ML-r2SCAN gives orthorhombic K2InMoF6 [Pmmn] an effective mass of electrons of 1.14 mₑ. ML-r2SCAN predicts that monoclinic Ra4Sb2O9 [C2/c] has an effective mass of electrons of 0.37 mₑ. ML-r2SCAN+U gives monoclinic V3Zn3NiO11 [C2/c] an effective mass of electrons of 8.5 mₑ. ML-r2SCAN+rVV10 gives KPuO2 [R-3m] an effective mass of electrons of 4.4 mₑ. ML-r2SCAN gives tetragonal ZnGa2GeAs4 [I-42m] an effective mass of electrons of 0.070 mₑ. ML-r2SCAN+rVV10 predicts that triclinic HgCo3NH4Br2 [P-1] has an effective mass of electrons of 6.0 mₑ. ML-r2SCAN+rVV10 gives cubic KPaSe3 [Pm-3m] an effective mass of electrons of 5.1 mₑ. ML-r2SCAN predicts that triclinic ordered In1.8Ga1.2Ag4BiSe3.2S4.8 [P-1] has an effective mass of electrons of 0.33 mₑ. ML-r2SCAN gives tetragonal ordered Sr0.5Ba0.5TcO4 [I-4] an effective mass of electrons of 4.3 mₑ. ML-r2SCAN gives orthorhombic Ca4Zn3Cd2Sb6 [P222] an effective mass of electrons of 0.263 mₑ. ML-HSE06 with spin-orbit coupling where it matters, over all directions gives orthorhombic InYN2 [Pmc21] an effective mass of electrons of 0.250 mₑ. ML-r2SCAN predicts that monoclinic Bi2Ca(SeO3)4 [P21/c] has an effective mass of electrons of 1.67 mₑ. ML-r2SCAN predicts that orthorhombic AcTa3N6 [Ibam] has an effective mass of electrons of 0.65 mₑ. ML-r2SCAN+rVV10 predicts that C12H16N4NiO4S [C2/c] has an effective mass of electrons of 10.3 mₑ. ML-r2SCAN+U gives Rb3CoF5 [I4/mcm] an effective mass of electrons of 23.4 mₑ. ML-r2SCAN+rVV10 predicts that orthorhombic NaSi2N3 [Imm2] has an effective mass of electrons of 0.50 mₑ.